These calculated values have been blurred a little, so none is exact.

For interstitial arsenic diffusion in tetragonal SnO (#129, singly negative), the ΔEm for migration in the (0 0 1) plane at the approximate DFT-HSE06 level of theory is about 0.77 eV.
Our approximate DFT-HSE06 estimate of the three-dimensional migration energy for Cr migration by the interstitial mechanism in LaAlO3 (R-3c, rhombohedral, charge +2, unpaired electrons: 4) is about 1.8 eV.
For the three-dimensional migration energy of interstitial iron diffusion in anatase TiO2 (#141, triply positive, unpaired electrons: 5), approximate DFT-r2SCAN yields about 1.26 eV.
The ΔEm for migration in the (0 0 1) plane for Re migration by the vacancy mechanism in TaN (P-6m2, WC-type, on Ta's site, paired with a vacancy of Ta), according to approximate DFT-r2SCAN, is 4.08 eV.
In this work, the ΔEm for migration in the (0 0 1) plane for interstitial palladium diffusion in AlN (net charge 0) at the approximate DFT-r2SCAN level is 0.9 eV.
Within the approximate DFT-HSE06 approximation, the barrier to migration in the [0 0 1] direction for diffusion of hafnium-site titanium via hafnium vacancies in polar orthorhombic HfO2 (#29, net charge -4) takes the value about 2.27 eV.
The short answer is that the approximate DFT-r2SCAN three-dimensional migration energy for Hf migration by the interstitial mechanism in SiC (F-43m, 3C, charge +4) is 3.03 eV.
Using approximate DFT-r2SCAN, we find that the barrier to migration in the [0 0 1] direction for interstitial indium diffusion in polar orthorhombic HfO2 (#29, triply positive) (remark: r2SCAN's barrier changed by +0.53 eV from the smaller supercell to the larger, so it may not be converged in the cell's size) is 2.27 eV.
Turning to interstitial palladium diffusion in garnet Al5Y3O12 (#230, doubly positive), the approximate DFT-HSE06 three-dimensional migration energy amounts to about 0.85 eV.
Property: three-dimensional migration energy; system: interstitial arsenic diffusion in Ge (singly positive); approximate DFT-HSE06 value: about 0.44 eV.
For interstitial germanium diffusion in bulk 2H-WS2 (#194, doubly positive) (remark: r2SCAN's barrier changed by -0.18 eV from the smaller supercell to the larger, so it may not be converged in the cell's size), the ΔEm for migration in the (0 0 1) plane at the approximate DFT-HSE06 level of theory is about 1.1 eV.
This section concerns diffusion of gallium-site germanium via gallium vacancies in GaN (doubly negative), whose ΔEm for migration in the (0 0 1) plane in approximate DFT-r2SCAN is 2.50 eV.
Within approximate DFT-r2SCAN, the three-dimensional migration energy for interstitial manganese diffusion in AlAs (doubly positive, unpaired electrons: 5) comes to 0.54 eV.
